# A fitted model's guesses for materials that may not exist (not calculations)

Q: What does ML-RPBE give for the (010) face of PrRe₂SiC (space group C2/c, no. 15)?
A: The C adsorption energy (RPBE) is 1.6 eV.

Task: estimate the ML-HSE06 result for Pd₂CrTe₃ (space group P2₁/m, no. 11).
Answer: estimated band-gap energy 0.0 eV

Q: What does ML-r2SCAN+rVV10 give for single-layer BiOCl contacted by NbN(100)?
A: The Wad (unrelaxed) is 0.8 J/m².

Task: estimate the ML-r²SCAN result for Gd3AuO6 (space group P-1).
Answer: conduction-band effective mass 1.9 m0

Task: estimate the ML-r2SCAN+rVV10 result for the (210) surface of Sb4O4IF3 (space group Pc).
Answer: surface energy σ 0.3 J/m²

Q: What does ML-r²SCAN give for LiInGa₄AsS₅ (space group Imm2, no. 44)?
A: The static relative permittivity is 11.

Q: What does ML-HSE06 give for antisite Ca on the Ni sublattice (Ca_Ni) in CaNiF₅ (space group C2/c, no. 15) (remark: further charges may be stable)?
A: The trap level Et − Ev (0/1−) is 1.3 eV.

Q: What does ML-HSE06 give for the (010) face of Y₂Lu₃O₈ (space group P1̄, no. 2) (from the bulk band edges)?
A: The IP is 5.5 eV.

Q: What does ML-r2SCAN+rVV10 give for the (101̄7) face of Ho₂PtTe (space group R3̄m, no. 166)?
A: The E_vac − EF is 3.8 eV.

Q: What does ML-r²SCAN give for the (010) face of GeSb₂O₇ (space group C222₁, no. 20)?
A: The surface energy σ is 1.1 J/m².

Task: estimate the ML-r²SCAN result for SrCu₅Bi₂F₁₆ (space group Pnnm, no. 58).
Answer: shear modulus of elasticity 20 GPa

Q: What does ML-GW (G₀W₀@r2SCAN) give for disodium ditungstate (space group Pnma, no. 62)?
A: The estimated band-gap energy is 3.9 eV.

Q: What does ML-r2SCAN+rVV10 give for single-layer MoSi₂N₄ contacted by TaN(100)?
A: The Wad (unrelaxed) is 0.9 J/m².

Q: What does ML-r2SCAN+rVV10 give for K3SnSe3 (space group P21/c)?
A: The shear modulus of elasticity is 10 GPa.

Q: What does ML-r²SCAN give for BaLaTi₂O₅N (space group Pmc2₁, no. 26)?
A: The estimated band-gap energy is 2.0 eV.

Task: estimate the ML-r2SCAN+rVV10 result for amorphous Hf₀.₄₈Al₀.₃₂Nb₀.₁₅Si₀.₀₅O₁.₉₁₅ (remark: a learned potential made the glass).
Answer: E_form -3.4 eV/atom